Machine-learning estimates, not calculations

V₃Sb(110)/Mo₅Si₃(110) interface | surrogate r2SCAN+rVV10 | ideal work of separation (W_sep) 5.4 J/m2
SrGa₄(101)/As₂S₃(010) interface | surrogate r2SCAN+rVV10 (remark: this method failed a lab check: work of separation) | ideal work of separation (W_sep) 1 J/m2
Pt₂Si₃(0001)/CaPdF₆(011̄2) interface | surrogate r2SCAN+rVV10 (remark: this method failed a lab check: work of separation) | ideal work of separation (W_sep) 2.6 J/m2
P63/mmc Zn(10-10) on Fddd SrN6(011) | surrogate r2SCAN+rVV10 (remark: this method failed a lab check: work of separation) | ideal work of separation (W_sep) 0.4 J/m2
Er(0001)/trigonal La₂O₃(0001) interface | surrogate r2SCAN+rVV10 (remark: this method failed a lab check: work of separation) | ideal work of separation (W_sep) 1.6 J/m2
VB(010)/PbS(100) interface | surrogate r2SCAN+rVV10 (remark: this method failed a lab check: work of separation) | ideal work of separation (W_sep) 2.4 J/m2
P3121 IrGe4(0001) on Pm-3m TbHg(111) | surrogate r2SCAN+rVV10 | ideal work of separation (W_sep) 2.9 J/m2
TaSi₂(101̄0)/PbTi₃O₇(001) interface | surrogate r2SCAN+rVV10 (remark: this method failed a lab check: work of separation) | ideal work of separation (W_sep) 2.1 J/m2
R-3m Ba3P2O8(0001) on Fm-3m Rb2Se(111) | surrogate r2SCAN+rVV10 | ideal work of separation (W_sep) 0.8 J/m2
YCuS₂(001)/SrZnF₄(112) interface | surrogate r2SCAN+rVV10 | ideal work of separation (W_sep) 0.6 J/m2
VIr₃(111)/CoPt(100) interface | surrogate r2SCAN+rVV10 | ideal work of separation (W_sep) 4.6 J/m2
TaC(100)/TiTc(111) interface | surrogate r2SCAN+rVV10 | ideal work of separation (W_sep) 3.6 J/m2
Ni₃B(010)/TaNi₂(001) interface | surrogate r2SCAN+rVV10 | ideal work of separation (W_sep) 4.8 J/m2
Mo₂C(010)/tetragonal HfO₂(001) interface | surrogate r2SCAN+rVV10 (remark: this method failed a lab check: work of separation) | ideal work of separation (W_sep) 2 J/m2
Bi₄Se₃(0001)/Mo(100) interface | surrogate r2SCAN+rVV10 | ideal work of separation (W_sep) 2.8 J/m2
Nb₃Au(100)/Bi₂Te₂S(0001) interface | surrogate r2SCAN+rVV10 (remark: this method failed a lab check: work of separation) | ideal work of separation (W_sep) 2 J/m2
Pnma TiSi(001) on P63/mmc Hf(10-10) | surrogate r2SCAN+rVV10 | ideal work of separation (W_sep) 3.6 J/m2
Sb₂Te(0001)/MgCl₂(0001) interface | surrogate r2SCAN+rVV10 (remark: this method failed a lab check: work of separation) | ideal work of separation (W_sep) 0.2 J/m2
InBi(001)/MgPd(100) interface | surrogate r2SCAN+rVV10 | ideal work of separation (W_sep) 2 J/m2
SrSb₂O₆(101̄2)/Sr₂ZnN₂(001) interface | surrogate r2SCAN+rVV10 | ideal work of separation (W_sep) 1.4 J/m2
FeNi₃(110)/BiGaO₃(100) interface | surrogate r2SCAN+rVV10 (remark: this method failed a lab check: work of separation) | ideal work of separation (W_sep) 1.7 J/m2
RhTe(101̄0)/PtSe₂(0001) interface | surrogate r2SCAN+rVV10 | ideal work of separation (W_sep) 0.4 J/m2
WN(101̄0)/K₂S₃(010) interface | surrogate r2SCAN+rVV10 (remark: this method failed a lab check: work of separation) | ideal work of separation (W_sep) 0.6 J/m2
Pt(001) on top of ZrSi(111) (FeB structure) | surrogate r2SCAN+rVV10 (remark: this method has passed no lab check, and failed one on pairs that react) | separation work 5.1 J/m2
Y(0001) on top of PbF₂(111) (fluorite structure) | surrogate r2SCAN+rVV10 (remark: this method failed a lab check: a work of adhesion's change between two substrates) | separation work 2.7 J/m2
TaC(100)/CsS(011) interface | surrogate r2SCAN+rVV10 (remark: this method failed a lab check: work of separation) | ideal work of separation (W_sep) 0.4 J/m2
tetragonal ZrO₂(100)/Na₂PtO₂(001) interface | surrogate r2SCAN+rVV10 | ideal work of separation (W_sep) 1.2 J/m2
Pm-3m YB6(110) on Pm-3m YbHg(110) | surrogate r2SCAN+rVV10 | ideal work of separation (W_sep) 2.4 J/m2
Fe(110)/TaTe₄(100) interface | surrogate r2SCAN+rVV10 | ideal work of separation (W_sep) 1.4 J/m2
Ni₂Si(001)/InBO₃(101̄1) interface | surrogate r2SCAN+rVV10 (remark: this method failed a lab check: work of separation) | ideal work of separation (W_sep) 1.4 J/m2
AlGaAs₂(100) [zincblende (110)]/Li₃Sb(110) interface | surrogate r2SCAN+rVV10 | ideal work of separation (W_sep) 0.9 J/m2
PtSb(101̄1)/NaCl(100) interface | surrogate r2SCAN+rVV10 (remark: this method failed a lab check: work of separation) | ideal work of separation (W_sep) 0.4 J/m2